# Approximate values from a learned model for known or invented materials

compound, space group, method, remark, result
Co₂CaCl₈, C2/c, ML-r2SCAN+U+rVV10, -, effective mass of a hole (m*_h) 9 mₑ
crystalline Mo₃Zn–a-ZrO₂ interface, -, ML-DFT (r2SCAN), a learned potential made the glass; this method failed a lab check, effective workfunction Φ_eff 4.0 eV
MnCu₁₆Ba₇O₁₆, I-42m, ML-DFT (r2SCAN), -, effective mass of a hole (m*_h) 6 mₑ
Si0.96875Sn0.03125/Al0.5Ga0.5As0.9375Sb0.0625 on GaAs0.875Sb0.125(001), -, ML-HSE06 + SOC, this method failed a lab check, E_c(second layer) - E_c(first layer) 0.9 eV